Predictions of a model fitted to DFT for known or invented materials.

[ML-r2SCAN] W₆₆Pt₂₁La₁₀Ni₃ glass (remark: a learned potential made the glass): average bond distance = 2.93 angstrom
[ML-r2SCAN] Fe₆₃Ta₂₄B₁₃ glass (remark: a learned potential made the glass): average bond distance = 2.61 angstrom